Properties predicted by machine learning (not first-principles results):

With ML-r²SCAN, we obtain for Li5N6 (space group P63/mcm, #193) a largest phonon frequency in the Brillouin zone of 1715 cm^-1.

Calculations on ZrMgCO4 (space group Pnma, #62) with ML-r²SCAN+U yield a largest phonon frequency in the Brillouin zone of 1600 cm^-1.

With ML-r²SCAN, we obtain for PbS3Cl (space group P21/m, #11) a largest phonon frequency in the Brillouin zone of 549 cm^-1.

Calculations on ScLi4SbO6 (space group C2, #5) with ML-r²SCAN yield a largest phonon frequency in the Brillouin zone of 725 cm^-1.

With ML-r²SCAN, we obtain for Nb5Mn3Ge4O24 (space group Pm, #6) a largest phonon frequency in the Brillouin zone of 926 cm^-1.

With ML-r²SCAN, we obtain for SnPtLa (space group I41md, #109) a largest phonon frequency in the Brillouin zone of 184 cm^-1.

Calculations on AuSiP (space group R3m) with ML-r²SCAN+rVV10 yield a largest phonon frequency in the Brillouin zone of 584 cm^-1.

With ML-r²SCAN, we obtain for K3LuP2O8 (space group P21/m, #11) a largest phonon frequency in the Brillouin zone of 1170 cm^-1.

Calculations on SnAgZnSrSF7 (space group P4/nmm, #129) with ML-r²SCAN yield a largest phonon frequency in the Brillouin zone of 590 cm^-1.

Calculations on NaCsF2 (space group P4/nmm, #129) with ML-r²SCAN+rVV10 yield a largest phonon frequency in the Brillouin zone of 391 cm^-1.

Calculations on GaCa3P3 (space group Cmce, #64) with ML-r²SCAN+rVV10 yield a largest phonon frequency in the Brillouin zone of 374 cm^-1.

With ML-r²SCAN+U, we obtain for LiCrO(AsO4) (space group C2/c) a largest phonon frequency in the Brillouin zone of 922 cm^-1.

Calculations on MnCu3O2(SO3)2I (space group Pmmn) with ML-r²SCAN+rVV10 yield a largest phonon frequency in the Brillouin zone of 1149 cm^-1.

Calculations on CrK2N6 (space group I-43m, #217) with ML-r²SCAN+U yield a largest phonon frequency in the Brillouin zone of 1969 cm^-1.

Calculations on AlNb(PO4)2(SeO4) (space group Cc) with ML-r²SCAN yield a largest phonon frequency in the Brillouin zone of 1244 cm^-1.

With ML-r²SCAN, we obtain for Ga2Ca3O6 (space group R-3c, #167) a largest phonon frequency in the Brillouin zone of 750 cm^-1.

Calculations on SnHf3Ba4O12 (space group P-1, #2) with ML-r²SCAN yield a largest phonon frequency in the Brillouin zone of 791 cm^-1.

With ML-r²SCAN+rVV10, we obtain for GePTe3 (space group P21/m, #11) a largest phonon frequency in the Brillouin zone of 312 cm^-1.

Calculations on W2Cs3Cl9 (space group P63/mmc, #194) with ML-r²SCAN+U+rVV10 yield a largest phonon frequency in the Brillouin zone of 327 cm^-1.

With ML-r²SCAN+U, we obtain for NiIn2GeO6 (space group P1) a largest phonon frequency in the Brillouin zone of 695 cm^-1.

With ML-r²SCAN, we obtain for Nb3Bi3Sb2Pd3O23 (space group P-1) a largest phonon frequency in the Brillouin zone of 841 cm^-1.

Calculations on BaGeSi3O9 (space group Ama2, #40) with ML-r²SCAN yield a largest phonon frequency in the Brillouin zone of 1169 cm^-1.

With ML-r²SCAN, we obtain for BaCaPF (space group P4/nmm, #129) a largest phonon frequency in the Brillouin zone of 374 cm^-1.

With ML-r²SCAN+rVV10, we obtain for HgAg2SiS4 (space group I-42m, #121) a largest phonon frequency in the Brillouin zone of 526 cm^-1.

Calculations on ZrAsSe3 (space group P-3m1) with ML-r²SCAN+rVV10 yield a largest phonon frequency in the Brillouin zone of 274 cm^-1.

Calculations on CsTh2V3O12 (space group C2/c, #15) with ML-r²SCAN yield a largest phonon frequency in the Brillouin zone of 993 cm^-1.

Calculations on Eu5Al2P6 (space group Pbam) with ML-r²SCAN yield a largest phonon frequency in the Brillouin zone of 396 cm^-1.

With ML-r²SCAN, we obtain for CdCu2GeTe2S2 (space group C2, #5) a largest phonon frequency in the Brillouin zone of 347 cm^-1.

With ML-r²SCAN, we obtain for Ir3PdB4 (space group P63/m, #176) a largest phonon frequency in the Brillouin zone of 759 cm^-1.

With ML-r²SCAN, we obtain for B3Fr2F14 (space group P-1) a largest phonon frequency in the Brillouin zone of 1195 cm^-1.

Calculations on Sr5Sb2OS (space group P4/mmm) with ML-r²SCAN+rVV10 yield a largest phonon frequency in the Brillouin zone of 402 cm^-1.

Calculations on BaBrF (space group P4/nmm, #129) with ML-r²SCAN+rVV10 yield a largest phonon frequency in the Brillouin zone of 325 cm^-1.